{"compound": "H₈Li₂N₄O₈", "space_group": "#2", "system": "vacancy on the O sublattice (V_O)", "method": "ML-r2SCAN+rVV10 with HSE06 band edges", "remark": "further charges may be stable", "transition level above valence band (+1/0) [eV]": 0.92}
{"compound": "BeS", "space_group": "#216", "system": "Fe incorporated on the Be sublattice (Fe_Be)", "method": "ML-HSE06", "remark": "further charges may be stable", "transition level above valence band (+1/0) [eV]": 0.94}
{"compound": "Er₃NdS₆", "space_group": "#11", "system": "S antisite on the Nd site (S_Nd)", "method": "ML-r2SCAN with HSE06 band edges", "remark": "further charges may be stable; 4f levels left out", "transition level above valence band (+1/0) [eV]": 0.61}
{"compound": "H20C17O9", "space_group": "P-1", "system": "Sr on C's site", "method": "ML-HSE06", "remark": "further charges may be stable", "transition level above valence band (+1/0) [eV]": 1.33}
{"compound": "CaMg₂N₂", "space_group": "#164", "system": "interstitial N (Nᵢ)", "method": "ML-HSE06", "remark": "further charges may be stable", "transition level above valence band (+1/0) [eV]": 1.41}
{"compound": "ordered ZnSn₀.₅Si₀.₅N₂", "space_group": "#31", "system": "Ga incorporated on the Sn sublattice (Ga_Sn)", "method": "ML-r2SCAN with HSE06 band edges", "remark": "further charges may be stable", "transition level above valence band (+1/0) [eV]": 0.03}
{"compound": "ordered CdAs₀.₂₅P₀.₇₅", "space_group": "#4", "system": "vacancy on the P sublattice (V_P)", "method": "ML-r2SCAN with HSE06 band edges", "remark": "further charges may be stable", "transition level above valence band (+1/0) [eV]": 0.87}
{"compound": "AsBaSe₃", "space_group": "#14", "system": "H incorporated on the Se sublattice (H_Se)", "method": "ML-r2SCAN+rVV10 with HSE06 band edges", "remark": "further charges may be stable", "transition level above valence band (+1/0) [eV]": 1.04}
{"compound": "LuNbO₄", "space_group": "#13", "system": "Sc incorporated on the Lu sublattice (Sc_Lu)", "method": "ML-HSE06", "remark": "further charges may be stable", "transition level above valence band (+1/0) [eV]": 0.46}
{"compound": "MgCdS2", "space_group": "P3m1", "system": "Cd on S's site", "method": "ML-r2SCAN+rVV10 with HSE06 band edges", "remark": "further charges may be stable", "transition level above valence band (+1/0) [eV]": 2.21}
{"compound": "stannite-type CdCu₂SnTe₄", "system": "Sn antisite on the Cu site (Sn_Cu)", "method": "ML-HSE06", "remark": "further charges may be stable", "transition level above valence band (+1/0) [eV]": 0.69}
{"compound": "Sr3In2P4", "space_group": "Pnnm", "system": "C on P's site", "method": "ML-HSE06", "remark": "further charges may be stable", "transition level above valence band (+1/0) [eV]": 0.07}